Machine-learning estimates, not calculations

{"formula": "CaGeN2(001) with a ScPd3(100) overlayer", "xc": "ML-r2SCAN+rVV10", "remark": "this method failed a lab check: work of separation", "W_sep [J m-2]": 2.89}
{"formula": "TaMoN(001) with a Cu3Au(100) overlayer", "xc": "ML-r2SCAN+rVV10", "W_sep [J m-2]": 2.09}
{"formula": "monoclinic Al2O3(100) with a ZnCN2(100) overlayer", "xc": "ML-r2SCAN+rVV10", "W_sep [J m-2]": 0.56}
{"formula": "P63/mmc ScTe(10-10) on Immm Sr2PdO3(001)", "xc": "ML-r2SCAN+rVV10", "remark": "this method failed a lab check: work of separation", "W_sep [J m-2]": 0.31}